Surrogate-model predictions

ML-r2SCAN+rVV10 predicts that CoB(210) (Pnma) covered by NbAu2(11-20) (P6/mmm) has a work of separation of 3.68 J/m². ML-r2SCAN+rVV10 predicts that RuAl2(001) (Fddd) covered by AlAs(111)A (F-43m) has a work of separation of 1.77 J/m².